Compound	Space group	Case	Theory	Surface formation energy [J m⁻²]
NaZrTiTaC2S2	P63mc	(0001) surface	ML-r2SCAN meta-GGA	0.84
Rh4Ir4Pt	I4/mmm	(213) slab	ML-r2SCAN meta-GGA	2.64
Rh5Si3	I4/mcm	(001) slab	ML-r2SCAN meta-GGA	1.96
Nb7Mn6B8	P6/m	(11-20) slab	ML-r2SCAN meta-GGA	3.07
Au3Mg	Pmmn	(010) slab	ML-r2SCAN meta-GGA	0.97
Ti2Mo4GaAl	R-3m	(01-12) slab	ML-r2SCAN meta-GGA	2.38
Cu3Sc2GaO6	P63/mcm	(11-22) surface	ML-r2SCAN meta-GGA	1.18
Ba2Sr2LaTe5	P4mm	(001) slab	ML-r2SCAN+rVV10	0.53
Ti8C3N	P6_3mc	(21-30) slab	ML-r2SCAN meta-GGA	2.48
SrGdMnFeO6	P2_1	(100) slab	ML-r2SCAN+U	1.36
YZr2Co2NiSb3	P3m1	(11-20) slab	ML-r2SCAN+rVV10	1.86
Ti5MoSn2	P42/mcm	(100) surface	ML-r2SCAN meta-GGA	1.77
ScBi2	Pnnm	(010) slab	ML-r2SCAN+rVV10	0.73
CsBr2I5	P-1	(01-1) slab	ML-r2SCAN+rVV10	0.15
Zn2AlGeAsSe4	C222_1	(170) slab	ML-r2SCAN meta-GGA	0.52
Hf3Ti3Pb2O16	P1	(11-1) slab	ML-r2SCAN meta-GGA	1.10
La2SbN	Pnma	(210) slab	ML-r2SCAN meta-GGA	0.69
NiPd2Zn	P4/mmm	(102) surface	ML-r2SCAN meta-GGA	1.52
Ac2ClF5	Immm	(100) surface	ML-r2SCAN meta-GGA	0.47
Ti5GeSi2	I4/mcm	(100) slab	ML-r2SCAN meta-GGA	2.18
CuPtLaS2	Cmc2_1	(101) slab	ML-r2SCAN+rVV10	0.88
La5Ni2	C2/c	(100) slab	ML-r2SCAN meta-GGA	0.83
MgAl3ON3	Pmn2_1	(210) slab	ML-r2SCAN meta-GGA	2.15
CoAu2Te5	P2/m	(111) surface	ML-r2SCAN+rVV10	0.48